Estimated by a model fitted to DFT

At the estimated HSE06 level, the W_Hf-Cr_i complex in monoclinic HfO2 (remark: shallow levels aren't counted) shows a transition level above valence band (+3/+2) of 2.46 eV. According to ML-predicted HSE06, Lu at a Ga site paired with P at a Ga site in wurtzite GaN (remark: shallow levels aren't counted) has an energy of the +2/0 transition above the valence band top of 2.86 eV. According to surrogate HSE06, Te occupying one C site and substitutional B on the Si site on neighbouring sites in 4H-SiC (remark: shallow levels aren't counted) has a ε(+1/-1) above the valence band maximum of 2.87 eV.